Estimated by a model fitted to DFT

formula & theory & remark & ideal work of separation [J m-2] \\
\hline
TmMg(100) on a Bi$_{2}$Te$_{2}$S(0001) substrate & ML-r2SCAN+rVV10 & this method failed a lab check: work of separation & 2.3 \\
Pt$_{2}$Si(112) on a TbZn(110) substrate & ML-r2SCAN+rVV10 & - & 3.3 \\
Ag$_{2}$F(10$\bar{1}$0) on a Pt$_{2}$Si(112) substrate & ML-r2SCAN+rVV10 & - & 2 \\
P63/mmc Mg(0001) on Fm-3m NbC(100) & ML-r2SCAN+rVV10 & - & 1.5 \\
Gd$_{3}$NbO$_{7}$(100) on a CaCl$_{2}$(010) substrate & ML-r2SCAN+rVV10 & - & 1.2 \\
GdNbO$_{4}$(110) on a RbCl(100) substrate & ML-r2SCAN+rVV10 & - & 0.7 \\
RbAgO(110) on a BeSiN$_{2}$(100) substrate & ML-r2SCAN+rVV10 & - & 1.4 \\
MoB$_{2}$(10$\bar{1}$1) on an Au(110) substrate & ML-r2SCAN+rVV10 & - & 3 \\